A fitted model's guesses for known or invented materials (not simulated directly):

crystal	symmetry	case	functional	remark	result
Ba4Ta2O9	P63/m	-	ML-r2SCAN	-	optical permittivity ε$_{opt}$ 3.63
Pt$_{14}$VScTe$_{24}$	P$\bar{4}$3n	-	ML-r²SCAN+rVV10	-	bulk modulus K 76 GPa
crystalline WZr on amorphous ZrO2	-	-	ML-r2SCAN	a learned potential made the glass	work of separation with slabs frozen at the interface geometry 4.07 J/m2
RuAl (110) deposited on LaPO$_{4}$ (010)	-	-	ML-r²SCAN+rVV10	this method failed a lab check	interfacial work of separation 0.69 J/m2
AgScP2Se6	P-31c	I on Se's site	ML-HSE06	further charges may be stable	(0/−1) CTL above the VBM 1.27 eV
La2CuGaSe5	Cmc21	N on Se's site	ML-HSE06	further charges may be stable	(0/−1) CTL above the VBM 0.55 eV
a-Co$_{0.63}$Hf$_{0.14}$Ta$_{0.13}$Pb$_{0.1}$	-	-	ML-r2SCAN	a learned potential made the glass	density ρ 11.88 g/cc
Zn0.125Cd0.875Se/AlSb on ZnSe(001)	-	-	ML-HSE06 + SOC	this method failed a lab check	barrier height for holes going from Zn$_{0.125}$Cd$_{0.875}$Se to AlSb -1.43 eV
non-crystalline Ti$_{0.59}$P$_{0.41}$O$_{2.205}$	-	-	ML-r2SCAN	a learned potential made the glass	DC dielectric constant 14.3
non-crystalline Mo$_{0.55}$Si$_{0.45}$	-	-	ML-r2SCAN	a learned potential made the glass	formation energy -0.13 eV per atom
Fm$\bar{3}$m Pt (110) on top of I$\bar{4}$ BSbO$_{4}$ (100)	-	-	ML-r²SCAN+rVV10 with HSE06 band edges	this method failed a lab check	Schottky barrier to the conduction band 1.10 eV
Bi2Te2O	R-3m	Bi and Te on each other's sites, charge: 0	ML-r²SCAN+rVV10	-	antisite pair formation energy (nearby sites) 1.71 eV
N-doped Cu at 800 K	-	-	ML-r2SCAN	-	GB segregation free energy -0.57 eV
Au2Ga on GaSb(110)	-	-	ML-r2SCAN	-	interface energy per unit area 0.38 J/m2
Zn$_{2}$TeS	R3m	-	ML-DD-RSH-CAM with spin-orbit coupling	-	estimated energy gap 1.42 eV
NiTbBC	P4/nmm	-	ML-PBEsol + SOC	-	bulk resistivity at room temperature 19.8 micro-ohm cm
Nb4BS4	I4/mcm	(101) surface	ML-r²SCAN+rVV10	-	work function φ 5.65 eV
Ba3BeO3(O2)	P21	(100) surface	ML-r2SCAN	-	ionisation energy 2.98 eV
MgCrP2O7	Pmn21	-	ML-r²SCAN+U	-	modulus of elasticity in shear 48.9 GPa
Y5ZnTe4	P63/mmc	-	ML-r²SCAN+rVV10	-	free-carrier plasma frequency 2.43 eV
Pm$\bar{3}$n Mo$_{3}$Si (110) on top of Pnma BaCl$_{2}$ (100)	-	-	ML-r²SCAN+rVV10 with HSE06 band edges	this method failed a lab check	Schottky barrier to the conduction band 1.70 eV
Mg3Ni3(AsO4)4	P21/c	-	ML-r²SCAN+U	-	bulk modulus K 108 GPa
Ru$_{4}$FeMn	Im$\bar{3}$m	-	ML-r²SCAN+rVV10	-	estimated energy gap 0.00 eV
InSbV$_{4}$O$_{14}$	Pna2$_{1}$	neutral missing oxygen atom, under oxygen-rich conditions	ML-r2SCAN	-	defect formation energy 2.66 eV
Fddd TiGe$_{2}$ (001) on a P4/mmm TiAl (101) substrate	-	-	ML-r²SCAN+rVV10	this method failed a lab check	interfacial work of separation 3.62 J/m2
In$_{14}$V$_{7}$Al$_{10}$Sb$_{5}$	P$\bar{4}$m2	-	ML-r2SCAN	-	estimated energy gap 0.00 eV
RbLuBeSe3	Cmcm	(111) surface, from the bulk band edges	ML-r²SCAN+rVV10	-	ionisation energy 5.00 eV
MoSeS	P$\bar{6}$m2	hydrogen interstitial	ML-HSE06	further charges may be stable	(+1/0) CTL above the VBM 0.96 eV
K2OsO4	I4/mmm	-	ML-r2SCAN	-	modulus of elasticity in shear 46.3 GPa
Ca4BiTe2I	I4/mmm	-	ML-r²SCAN+rVV10	-	effective mass of electrons 0.39 m0
Rh$_{2}$Ni$_{3}$Co$_{3}$Fe	C2/m	-	ML-r2SCAN	-	modulus of elasticity in shear 93 GPa
CuLiO	I4/mmm	magnesium substituting for copper	ML-r²SCAN with HSE06 band edges	further charges may be stable	(+1/0) CTL above the VBM 1.85 eV